Neither calculated nor measured, every value below is a machine-learned model's estimate of what the named method would find. Some random noise has been added.

For Re on Si (110) with the N_i defect at the interface (remark: an idealized interface), the dopant segregation energy (positive if the dopant prefers the semiconductor interior to every interface site) at the surrogate DFT (r2SCAN) level of theory is -2.4 eV.
If you need the energy of segregation (dopant at the optimal interface site minus dopant in the semiconductor) for an interface between Co and Si (100) containing antimony at a site normally held by Si (remark: an idealized interface), surrogate DFT (r2SCAN) gives -0.63 eV.
Modelling the Ti2N/Si (100) heterointerface hosting boron on a host lattice site (remark: an idealized interface) with surrogate DFT (r2SCAN), one finds that the segregation energy is -0.9 eV.
The surrogate DFT (r2SCAN) functional places the segregation energy per atom (most stable interface position minus a position inside the semiconductor) for interstitial copper at the interface of In on Si (111) (remark: an idealized interface) at about -1.2 eV.
Note on V3Si on SiGe (100) with the hydrogen interstitial at the interface (remark: an idealized interface): segregation energy (negative when the best interface site is more stable than a site inside the semiconductor) with surrogate DFT (r2SCAN) is -1.37 eV.
This section concerns the a-TiO2/Si (100) heterointerface hosting a single manganese interstitial (remark: an idealized interface; a learned potential made the glass), whose minimum segregation energy (interface minus semiconductor interior, at the most favourable site) in surrogate DFT (r2SCAN) is 0.3 eV.
